Surrogate-model predictions

| compound | space group | system | functional | result |
|---|---|---|---|---|
| bulk 2H-WS2 | - | Hf-on-W substitution immediately neighbouring the Re_W substitutional defect | estimated HSE06 | neutral-state association energy 1.49 eV |
| 4H-SiC | - | one F atom in place of a host C atom in the first coordination shell of La on the Si sublattice | ML-predicted HSE06 | association energy for F_C(0) + La_Si(-1) → F_C–La_Si(-1) 2.65 eV |
| diamond-cubic Ge | - | complex of a K atom occupying a Ge site and an O_i interstitial | ML-estimated HSE06 | association energy for K_Ge(+1) + O_i(0) → K_Ge–O_i(+1) 1.01 eV |
| monoclinic HfO2 | P21/c | single Y atom replacing Hf as a nearest neighbour of S occupying one O site | ML-predicted HSE06 | binding energy at E_F = the conduction band's bottom 0.11 eV |
| zinc-blende ZnTe | - | B on Zn's site next to Si on Te's site | ML-predicted HSE06 | binding energy for E_F pinned at the conduction band's bottom 0.66 eV |
| h-BN | - | complex formed by a fluorine-on-nitrogen substitution and a vanadium interstitial defect | estimated DFT-HSE06 | complex binding energy ((F_N-vanadium_i)^+2 from F_N^+1 + vanadium_i^+1, energy cost of separating the pair) 0.3 eV |
| monoclinic Ga2O3 | - | Al replacing a Ga atom next to an O_Ga substitution | ML-estimated HSE06 | Fermi-level-dependent binding energy at the conduction band's bottom 0.29 eV |
| wurtzite GaN | - | Hf-on-Ga substitution as a nearest neighbour of Ti substituting for Ga | surrogate HSE06 | binding energy (positive if they attract) (Hf_Ga(+1) + Ti_Ga(+1) → Hf_Ga–Ti_Ga(+2)) -0.35 eV |
| α-Al2O3 | - | Se on O's site next to interstitial H | ML-HSE06 | complex binding energy, Se_O(+2) + H_i(+1) → Se_O–H_i(+3) -0.36 eV |
| monoclinic ZrO2 | - | Cu_i interstitial next to interstitial O | surrogate HSE06 | neutral-state association energy 3.41 eV |
| zircon, ZrSiO4 | - | first-neighbour pair formed by Ca at a site normally held by Zr and F substituting for O | estimated HSE06 | binding energy (positive if they attract) (Ca_Zr(-2) + F_O(-1) → Ca_Zr–F_O(-3)) -0.37 eV |
| anatase TiO2 | - | C replacing an O atom paired with an extra, interstitial O atom | ML-HSE06 | binding energy (positive if they attract) (C_O(+6) + O_i(0) → C_O–O_i(+6)) 0.65 eV |
| rhombohedral perovskite LaAlO3 | - | nearest-neighbour pair of B substituting for La and a single Cl interstitial | ML-HSE06 | Fermi-level-dependent binding energy at mid-gap 1.63 eV |
| rutile SnO2 | P42/mnm | Na_Sn substitutional defect immediately neighbouring the Br-on-O substitution | ML-predicted HSE06 | binding energy of the pair in charge state 0 2.57 eV |
| c-Si | - | complex of substitutional Cl on the Si sublattice and In replacing a Si atom | ML-HSE06 | binding energy for E_F pinned at the conduction band's bottom 1.41 eV |
| zinc-blende BAs | - | S substituting for As and Ca at a site normally held by B side by side | ML-predicted HSE06 | pair binding energy for a Fermi level at the valence band's top 0.94 eV |